Machine-learning estimates for known or invented materials (not first-principles results).

Formula	Symmetry	System	Functional	Remark	Result
CaSnxGe1−xO3 (x = 0.75)–KxNa1−xTaO3 (x = 0.5) heterointerface grown on SrTiO3(001)	-	-	an ML model of a dielectric-dependent hybrid+SOC	this method failed a lab check	VBO (CaSn0.75Ge0.25O3 − K0.5Na0.5TaO3) -0.4 eV
KTaxSb1−xO3 (x = 0.25)–CaHfO3 heterointerface grown on BaSnO3(001)	-	-	an ML model of a dielectric-dependent hybrid+SOC	this method failed a lab check	VBO (KTa0.25Sb0.75O3 − CaHfO3) 0.1 eV
Sb33Se34Te33 glass	-	-	ML-r2SCAN with HSE06's shift	a learned potential made the glass; this method failed a lab check	predicted Tauc bandgap Eg 0.8 eV
crystalline Ti3ZrN4 on amorphous HfSiO4	-	-	ML-r2SCAN	a learned potential made the glass; this method failed a lab check	metal gate effective work function 3.8 eV
Hf0.94Ga0.06O1.97 glass	-	-	ML-r2SCAN+rVV10	a learned potential made the glass	Young's modulus of elasticity 150 GPa
Rb2CdBr3Cl	P-1	-	ML-r2SCAN+rVV10	-	E_form -1.7 eV per atom
cubic Cu3TaSe4(100) with a cubic Cu3NbSe4(100) overlayer	-	-	ML-r2SCAN+rVV10 with HSE06 band edges	-	VBO (Cu3NbSe4 − Cu3TaSe4) 0.0 eV
SiO2-B2O3-ZnO-La2O3 glass (25.2 mol% ZnO, 22.6 mol% B2O3 and 3.1 mol% La2O3, balance SiO2)	-	-	ML-r2SCAN+rVV10	a learned potential made the glass	dens. 2.9 g/cm³
Mg4Pt2AlCu	P-4	-	ML-r2SCAN	-	K0 95 GPa
CeV2O6(IO3)	Pbcm	neutral O vacancy, O-rich	ML-r2SCAN	-	ΔEf 1.8 eV
Cd3Sn	Pmmn	(110)-oriented surface	ML-r2SCAN	-	surface energy 0.4 J m⁻²
Mg2ZnGaSi2As5S	P1	(1-10)-oriented surface	ML-r2SCAN	-	surface energy 0.7 J m⁻²
RbBaRhO3	C2/m	-	ML-r2SCAN	-	hole effective mass mh* 4 m0
Ti3Sn/a-HfO2, interfacial oxygen 2 nm⁻²	-	-	ML-r2SCAN	a learned potential made the glass; this method failed a lab check	metal gate effective work function 3.7 eV
HfO2-ZrO2-Ta2O5 glass (29.6 mol% ZrO2 and 5.8 mol% Ta2O5, balance HfO2)	-	-	ML-r2SCAN+rVV10	a learned potential made the glass	dens. 8.3 g/cm³
Sb2O(SeO3)(SeO4)	C2/c	-	ML-r2SCAN+rVV10, quasi-harmonic to first order	-	r²SCAN orientation-averaged coefficient of linear thermal expansion at 300 K 18 ×10⁻⁶ K⁻¹